Surrogate-model predictions for real and hypothetical materials (not first-principles results)

Q: What does ML-r2SCAN+rVV10 give for the (010) surface of KScZnTe3 in Cmcm?
A: The ionization energy is 3.1 eV.

Q: What does ML-r2SCAN+D4 give for a (10-12)-oriented surface of BaMnO2 in P3_121?
A: The ionization energy is 2.8 eV.

Task: estimate the ML-r2SCAN+rVV10 result for a (10-11)-oriented surface of yttrium monoaluminate in R3.
Answer: ionization energy 6.0 eV

Task: estimate the ML-r²SCAN result for a (001)-oriented surface of Os2Cl3Se in P2_1.
Answer: ionization energy 5.5 eV